Task: estimate the ML-r2SCAN result for Y$_6$CrCo$_9$Ir$_2$ [R-3m, no. 166].
Answer: DOS(E$_F$) 0.692 per eV per atom

Task: estimate the ML-r2SCAN+rVV10 result for Cs$_2$MnSeTe$_2$ [C2/m, no. 12].
Answer: predicted minimum direct band gap 0.38 eV

Q: What does ML-r2SCAN give for Mg$_5$ZnSn$_4$ [P4/mmm, no. 123]?
A: The DOS(E$_F$) is 0.378 per eV per atom.

Q: What does ML-r2SCAN give for Pd$_5$Ge [R-3m, no. 166]?
A: The E$_{coh}$ is 4.36 eV atom⁻¹.

Task: estimate the ML-r2SCAN result for CaRh$_5$P$_2$ [Immm, no. 71].
Answer: visible transmittance T$_{vis}$ at a film thickness of 10 nm 22.4 %

Task: estimate the ML-r2SCAN+rVV10 result for Na$_2$Al$_2$OSe$_3$ [C2, no. 5].
Answer: phonon free energy F$_{ph}$(200 K) 21.1 meV per atom

Task: estimate the ML-r2SCAN0 result for Hf$_2$Ga$_5$Bi$_5$ [P2/m, no. 10].
Answer: mean atomic volume 25.6 Å³ per atom

Task: estimate the ML-r2SCAN result for Ir$_2$ZrGa [I4/mmm, no. 139].
Answer: mean atomic volume 15.8 Å³ per atom